Neural-network predictions (not simulated directly).

With ML-r²SCAN+rVV10, we obtain for tetragonal BaNb₇O₉ (001)/orthorhombic PbCl₂ (001) (remark: this method failed a lab check) an ideal work of separation of 0.73 J/m2.

With ML-r²SCAN+rVV10, we obtain for orthorhombic HfSi₂ (001)/PbFCl-type NdSF (001) (remark: this method failed a lab check) an ideal work of separation of 0.82 J/m2.

With ML-r²SCAN+rVV10, we obtain for I41/a SrMoO4(001) on Pm-3m ZrIr3(100) (remark: this method failed a lab check) an ideal work of separation of 2.14 J/m2.

Calculations on P63/mmc Ti2AlC(0001) on P3121 Se(10-10) with ML-r²SCAN+rVV10 (remark: this method failed a lab check) yield an ideal work of separation of 4.76 J/m2.

With ML-r²SCAN+rVV10, we obtain for monoclinic Y₂SiO₅ (20-1)/orthorhombic KO (010) (remark: this method failed a lab check) an ideal work of separation of 0.89 J/m2.

With ML-r²SCAN+rVV10, we obtain for tetragonal SrS₂ (112)/hexagonal GdInO₃ (10-10) (remark: this method failed a lab check) an ideal work of separation of 1.32 J/m2.

Calculations on cubic CoSi₂ (111)/hexagonal BaAgSb (10-10) with ML-r²SCAN+rVV10 (remark: this method failed a lab check) yield an ideal work of separation of 1.03 J/m2.

With ML-r²SCAN+rVV10, we obtain for I-43d Sc4C3(110) on P42/mnm SnO2(100) (remark: this method failed a lab check) an ideal work of separation of 3.54 J/m2.

Calculations on body-centered cubic Nb (100)/rhombohedral Ba₃Nb₂O₈ (01-15) with ML-r²SCAN+rVV10 (remark: this method failed a lab check) yield an ideal work of separation of 1.56 J/m2.

With ML-r²SCAN+rVV10, we obtain for CrB-type TaB (010)/cubic SrTiO₃ (110), coincidence cell 2 (remark: this method failed a lab check) an ideal work of separation of 2.57 J/m2.

With ML-r²SCAN+rVV10, we obtain for tetragonal Bi₂O₂Se (103)/trigonal Cs₂PtC₂ (10-10) (remark: this method failed a lab check) an ideal work of separation of 0.42 J/m2.

With ML-r²SCAN+rVV10, we obtain for Pbca ZnAs(010) on R3m BaTiO3(11-20) (remark: this method failed a lab check) an ideal work of separation of 0.88 J/m2.

Calculations on tetragonal Nb₃B₂ (110)/fcc Cu (100), coincidence cell 3 with ML-r²SCAN+rVV10 (remark: this method failed a lab check) yield an ideal work of separation of 3.96 J/m2.

Calculations on P-1 CaGe2O5(10-1) on I41md TaAs(001) with ML-r²SCAN+rVV10 (remark: this method failed a lab check) yield an ideal work of separation of 3.54 J/m2.

With ML-r²SCAN+rVV10, we obtain for I4/mmm NbGa3(001) on Fd-3m Ge(100) (remark: this method failed a lab check) an ideal work of separation of 2.07 J/m2.

Calculations on cubic MgPd (100)/orthorhombic ScAlN₂ (010) [wurtzite (10-10)] with ML-r²SCAN+rVV10 (remark: this method failed a lab check) yield an ideal work of separation of 2.12 J/m2.

With ML-r²SCAN+rVV10, we obtain for tetragonal MoO₂ (100)/tetragonal ZnP₂ (001) (remark: this method failed a lab check) an ideal work of separation of 0.68 J/m2.

With ML-r²SCAN+rVV10, we obtain for tetragonal TiGa₃ (001)/FeB-type ThSi (001), coincidence cell 4 (remark: this method failed a lab check) an ideal work of separation of 2.41 J/m2.

With ML-r²SCAN+rVV10, we obtain for rhombohedral NaBiO₃ (0001)/trigonal Si₃N₄ (10-10) (remark: this method failed a lab check) an ideal work of separation of 2.08 J/m2.

With ML-r²SCAN+rVV10, we obtain for NaCl-type TmN (100)/rhombohedral GaBO₃ (10-11) (remark: this method failed a lab check) an ideal work of separation of 1.26 J/m2.

With ML-r²SCAN+rVV10, we obtain for R-3m GeSb2Te4(0001) on Cmc21 SrBi2Ta2O9(110) (remark: this method failed a lab check) an ideal work of separation of 0.30 J/m2.

With ML-r²SCAN+rVV10, we obtain for cubic BAs (110)/cubic ScAuSn (110) (remark: this method failed a lab check) an ideal work of separation of 1.73 J/m2.

Calculations on fcc Ni (100)/Ag₂CdGeSe₄ (001) [I-42m] with ML-r²SCAN+rVV10 (remark: this method failed a lab check) yield an ideal work of separation of 2.11 J/m2.

With ML-r²SCAN+rVV10, we obtain for trigonal GeO₂ (01-11)/rhombohedral Sb₂Te₃ (0001) (remark: this method failed a lab check) an ideal work of separation of 0.45 J/m2.

Calculations on B1 MgO (100)/tetragonal CuBSe₂ (110) with ML-r²SCAN+rVV10 (remark: this method failed a lab check) yield an ideal work of separation of 0.31 J/m2.

With ML-r²SCAN+rVV10, we obtain for Pm-3m ScAl3(110) on P213 CoSi(100) (remark: this method failed a lab check) an ideal work of separation of 3.02 J/m2.

With ML-r²SCAN+rVV10, we obtain for Fm-3m MgSe(100) on F-43m InSb(110) (remark: this method failed a lab check) an ideal work of separation of 0.27 J/m2.

Calculations on Fm-3m BaO(100) on R-3m Sr3P2O8(01-12) with ML-r²SCAN+rVV10 (remark: this method failed a lab check) yield an ideal work of separation of 0.63 J/m2.

Calculations on hexagonal Mo₂GaC (0001)/hexagonal SrPd₅ (0001) with ML-r²SCAN+rVV10 (remark: this method failed a lab check) yield an ideal work of separation of 4.86 J/m2.

With ML-r²SCAN+rVV10, we obtain for TiSi₂ (111) [Fddd]/orthorhombic Bi₂TeO₅ (100) (remark: this method failed a lab check) an ideal work of separation of 0.85 J/m2.

Calculations on tetragonal FeNi (101)/triclinic In₄Sn₃O₁₂ (01-1) with ML-r²SCAN+rVV10 (remark: this method failed a lab check) yield an ideal work of separation of 2.20 J/m2.

Calculations on tetragonal Sn (110)/cubic ZrB₁₂ (110) with ML-r²SCAN+rVV10 (remark: this method failed a lab check) yield an ideal work of separation of 2.03 J/m2.